To the reader: each result here is what a machine-learned model estimates the named functional would give, not a calculation or measurement. Some random noise has been added.

With the estimated HSE06 functional, the neutral-pair binding energy for the first-neighbour pair formed by one Re atom in place of a host Ge atom and an interstitial Nb atom in SiGe works out to 1.96 eV.
As for Zr(0001) on FeB-type TiSi(110) with a sheet density of 2.7e14 Zr atoms per cm² between them (remark: not checked against measurements), the separation energy per unit area (after relaxation, impurity kept on the side that minimizes the energy) with estimated r2SCAN comes out at 3.12 J/m2.
Entry for TiAl(101) deposited over Mg at 7.0 atoms per nm² on polar orthorhombic hafnia-type HfO2(210) (remark: not checked against measurements): estimated r2SCAN separation energy per unit area (after relaxation, impurity kept on the side that minimizes the energy) = 1.5 J/m².
System: Ni(111) on LiTaO3(11-20) (lithium niobate structure) with O at 0.60 monolayer coverage where the two meet (remark: this method failed a lab check: a work of adhesion's change between two substrates); functional: estimated r2SCAN+rVV10; relaxed separation work (lower of the values for leaving the impurity on the film or on the substrate): 0.5 J/m².
Property: relaxed separation energy per unit area; system: Ag(111) on VN(001) (rock salt structure) with O at a dose of 1.3e15 cm^-2 between them (remark: not checked against measurements); estimated r2SCAN value: 0.7 J/m².
This section concerns the As_Si substitutional defect at an interface site in the Er/Si(110) stack (remark: an idealized interface), whose interfacial segregation energy (energy at the preferred interface site, taking the semiconductor interior as zero) in estimated r2SCAN is -1.24 eV.
Modelling Br at a site normally held by Ge paired with Mo occupying one Ge site at nearest-neighbour distance in Ge (Fd-3m) with estimated HSE06, one finds that the binding energy (energy released when two neutral defects form a neutral pair) is 1.2 eV.
If you need the neutral-pair binding energy for interstitial S next to Mg occupying one C site in C (Fd-3m), estimated HSE06 gives 6.5 eV.
Our estimated HSE06 estimate of the pair binding energy (energy of the isolated neutral defects minus that of the neutral pair) for a single Ag atom replacing Ga and the Fe-on-In substitution side by side in InGaAs2 is 0.3 eV.
The binding energy (drop in energy from two distant neutral defects to one neutral pair) obtained with estimated HSE06 for Ag occupying one Ga site with Al substituting for Zn as its nearest neighbour in InGaZnO4 (P2/m) is about 2.4 eV.
